All results below come from a machine-learned surrogate that estimates what the named method would give; none is a calculation or measurement. Some random noise has been added.

With exchange and correlation described by ML-estimated r2SCAN+rVV10, the separation energy per unit area (after relaxation, impurity kept on the side that minimizes the energy) for Ti5Si3 (10-10) (Mn5Si3 type) covered first with H impurities at 1.4e15 cm⁻² and then with In (101) (remark: this method has passed no lab check, and failed one on pairs that react) is 0.9 J/m2.
Using ML-estimated r²SCAN, we find that the best-site segregation energy for an extra N atom between lattice sites sitting between the NbIr (relaxed from COD 2310164) film and the SiGe (100) surface (remark: an idealized interface) is -2.40 eV.
The ML-estimated r²SCAN data give the interfacial dopant segregation energy for the Al_Ge substitutional defect at the boundary between Ge (111) and a film of PtSi (remark: an idealized interface) as about -1.19 eV.
Checked the ML-estimated HSE cumulative binding energy for the CBe2V cluster in diamond-cubic Ge (Fd-3m) (remark: all defects neutral) and got 1.30 eV.
The ML-estimated HSE value of the attachment energy (one extra neutral interstitial joining a neutral cluster, positive if bound) for the defect in silicon made by adding a single Zr interstitial to a vacancy with two P on neighbouring lattice sites is 2.79 eV.
The ML-estimated HSE functional places the binding energy (> 0 is attractive) for neutral pair from neutral constituents for the complex formed by zinc-site zirconium and an interstitial nickel atom (Zr_Zn–Ni_i) in ZnTe at about 1.29 eV.
In the case of an interstitial vanadium atom located at the Si (100)/a-Si0.9Ge0.1O2 boundary (remark: an idealized interface; a learned potential made the glass), the bulk-to-interface segregation energy from ML-estimated r²SCAN is about -0.02 eV.
In the case of W on Zn's site next to interstitial O in zinc-blende ZnSe (F-43m), the association energy (neutral defects, positive if bound) from ML-estimated HSE is 3.99 eV.
Based on ML-estimated r2SCAN+rVV10, the work of separation (relaxed, with the impurity staying on whichever surface gives the lower energy) for Cr (110) on ZrO2 (111) (baddeleyite structure) with a sheet density of 1.2e15 S atoms per cm² between them (remark: this method failed a lab check: a work of adhesion's change between two substrates) is estimated at 0.4 J/m2.
Applied to TiN (001) on VB (111) (CrB type) with C at 4.8 atoms per nm² where the two meet (remark: not checked against measurements), ML-estimated r²SCAN gives the work of separation after relaxation as 0.84 J/m2.
ML-estimated HSE attachment energy (one extra neutral interstitial joining a neutral cluster, positive if bound) for the defect in diamond cubic Si (Fd-3m) made by adding a single Mn interstitial to a vacant site bordered by three Be in substitutional positions: 2.2 eV.
Next is the Pt (001)/Li-terminated LiAlO2 (101) (γ-LiAlO2 type) boundary decorated with P at 0.44 monolayer coverage (remark: this method failed a lab check: a work of adhesion's change between two substrates), where ML-estimated r2SCAN+rVV10 puts the relaxed work of separation (cost per unit area of detaching the film, with the impurity on the more favourable face) at about 1.0 J/m2.
Entry for a substitutional C atom at the buried interface of a-La0.9Ga0.1O1.5-covered SiGe (100) (remark: an idealized interface; a learned potential made the glass): ML-estimated r²SCAN interface segregation energy (referenced to the dopant inside the semiconductor, negative if the best interface site attracts it) = -1.1 eV.
Density functional theory with ML-estimated HSE puts the pairing energy for neutral defects (positive if bound) for the Ba–Mn complex (Ba_{Si}–Mn_{Si}) in zinc-blende SiGe (chemically ordered alloy) at 1.15 eV.
For the aluminum interstitial paired with a scandium atom occupying a tin lattice site (Al_i–Sc_Sn) in rutile SnO2 (No. 136), ML-estimated HSE gives the binding energy (energy released on pairing) for neutral pair from neutral constituents as about 3.6 eV.
Note that the ML-estimated r²SCAN bulk-to-interface transfer energy (dopant energy at the best interface site minus that in the semiconductor) for the Mo_i defect placed at the Y3Si5-on-Ge (111) interface (remark: an idealized interface) is about -2.6 eV.
For Pd on Si's site next to interstitial Pt in diamond cubic Si (Fd-3m), the ML-estimated HSE association energy (neutral pair from neutral constituents, positive = bound) is 1.6 eV.
